# Neural-network predictions for possibly hypothetical materials (not simulated directly)

Calculations on CsGd2Ag3O5 (space group #63) with ML-r2SCAN+rVV10 yield a ΔEf of -2.0 eV per atom. Calculations on Nb6AuBi (space group #63) with ML-r2SCAN yield a ΔEf of 0.0 eV per atom. With ML-r2SCAN, we obtain for Zn4Si (space group R3) a ΔEf of 0.1 eV per atom. With ML-r2SCAN, we obtain for Pd3GeAu12 (space group #123) a ΔEf of 0.0 eV per atom.